Rough figures, taken from calculations and perturbed at random.

With the approximate DFT-HSE06 functional, the (+/2-) CTL below the CBM for a vacancy on the Sc sublattice next to a substitutional Si impurity at the Sc site in bixbyite Sc2O3 (remark: the host may rearrange around Si_Sc–v_Sc(+1)) works out to 4.1 eV.
The entry for the β-(Al0.25Ga0.75)2O3–β-Al0.75In0.25GaO3 heterointerface on β-Al0.5Ga1.5O3(010) records the approximate dielectric-dependent hybrid + spin-orbit coupling conduction band offset of β-Al0.75In0.25GaO3 with respect to β-Al0.5Ga1.5O3 as about 0.2 eV.
Checked the approximate DFT-HSE06 dopant energy at the interface relative to that in bulk In0.25Ga0.75N for scandium substituted for gallium or indium at the interface between In0.25Ga0.75N and the GaN(0001) substrate (areal density 2.85 × 10¹⁴ cm⁻²) (remark: a nearly equal site gives another shift) and got about -0.01 eV.
Within the approximate DFT-r2SCAN approximation, the grain boundary segregation energy for the lowest-energy site for the Fe impurity in Ni at T = 600 K takes the value -0.1 eV.
When a vertical BiOCl/HfS2 heterostructure of monolayers is treated with approximate r2SCAN+rVV10 with HSE06 band edges, the conduction band offset of BiOCl with respect to HfS2 is about 0.42 eV.
Density functional theory with approximate DFT-HSE06 puts the binding energy of the complex for neutral pair from neutral constituents (positive if bound) for an interstitial H atom next to a vacancy on the B sublattice in h-BN (remark: v_B can rearrange into a lower defect) at 5.4 eV.
